Estimated by a model fitted to DFT

According to surrogate HSE06, C on O's site next to interstitial K in HfO2 [Pca21] has a binding energy of the complex (energy cost of separating the pair) for (C(O)–K(i))^{-1} formed from C(O)^{-2} + K(i)^{+1} of 0.75 eV.